These calculated values have been blurred a little, so none is exact

alpha-Al2O3 [R-3c], F_O substitutional defect immediately neighbouring the Ca-on-Al substitution by approximate HSE06 -> ε(0/-2) referenced to the valence band edge 7.5 eV
diamond (C), complex of one H atom in an interstitial position and Be on the C sublattice at nearest-neighbour separation by approximate HSE06 (remark: at or just beyond a band edge in HSE06) -> position of the +1/0 level above the VBM -0.36 eV
β-Ga2O3, nitrogen at an oxygen site next to zinc on the gallium site by approximate HSE06 (remark: the host may rearrange around N_O–Zn_Ga(+4)) -> transition level above valence band (+4/+3) 0.67 eV
beta-Si3N4 [P63/m], Ti at a Si site next to interstitial H by approximate HSE06 -> +1/0 level relative to the VBM 2.51 eV
zinc-blende GaAs, Se_As substitution beside Ga replacing an As atom by approximate HSE06 -> energy of the +1/0 transition above the valence band top 0.42 eV
HfZrO4 [Pc], Sr at a site normally held by Hf in the first coordination shell of Ga substituting for Hf, an ordered alloy by approximate HSE06 (remark: the host may rearrange around Ga_Hf–Sr_Hf(0); the host may rearrange around Ga_Hf–Sr_Hf(-1)) -> position of the 0/-1 level above the VBM 0.43 eV
monoclinic ZrO2 [P21/c], Ge substituting for Zr and Sr at a site normally held by Zr side by side by approximate HSE06 -> -2/-4 ionization level above the VBM 3.99 eV
HfO2 [Pca21], F in place of one O atom next to a vacancy on the O site by approximate HSE06 -> ε(+1/0) above the valence band maximum 4.54 eV